| compound | symmetry | method | electron effective mass [m_e] |
|---|---|---|---|
| CsAgRhCl₅ | C2/c | ML-r²SCAN+rVV10 | 1.42 |
| Sr₃PuTh₂P₆ | C2/m | ML-r²SCAN+rVV10 | 7.5 |